Estimated by a model fitted to DFT

| crystal | functional | work of separation [J/m²] |
|---|---|---|
| cubic YRh2(110) on a cubic HfN(100) substrate | surrogate r2SCAN+rVV10 | 3.16 |
| rhombohedral KSmS2(10-14) on an orthorhombic BaPbO3(100) substrate | surrogate r2SCAN+rVV10 | 1.03 |